Machine-learning estimates, not calculations

ML-predicted r2SCAN+rVV10 gives a film of Pm-3m MgPd(110) on Immm Na2PtO2(011) (remark: this method failed a lab check: work of separation) a work of separation of 0.74 J/m².
ML-predicted r2SCAN+rVV10 gives a film of Pnma Co2Si(101) on I4/mcm Ta2B(101) a work of separation of 5.36 J/m².
ML-predicted r2SCAN+rVV10 predicts that R-3m Sb(0001) on I4/mmm WSi2(001) has a work of separation of 0.99 J/m².
ML-predicted r2SCAN+rVV10 gives a film of P63/mmc Co(10-10) on P6222 NbGe2(10-10) a work of separation of 3.42 J/m².
ML-predicted r2SCAN+rVV10 predicts that P63/mmc C(0001) on P4/mbm Mo3B2(100) has a work of separation of 1.24 J/m².
ML-predicted r2SCAN+rVV10 gives P-421c Pd4S(001) on Fm-3m Au(111) a work of separation of 2.75 J/m².
ML-predicted r2SCAN+rVV10 gives a film of Cmce Ga(001) on P63mc CdSe(0001)B (remark: this method failed a lab check: work of separation) a work of separation of 0.88 J/m².
ML-predicted r2SCAN+rVV10 gives a film of Fm-3m CaF2(111) on P-3m1 Nd2O3(01-11) a work of separation of 1.08 J/m².